Surrogate-model predictions for possibly hypothetical materials.

| Formula | Space group | Theory | Hole effective mass m_h* [m_0] |
|---|---|---|---|
| Fe16H34Cu2N8O2PtAs4 | #2 | ML-r2SCAN+rVV10 | 12.3 |
| W8Sn5O22 | #176 | ML-r2SCAN+U | 2.72 |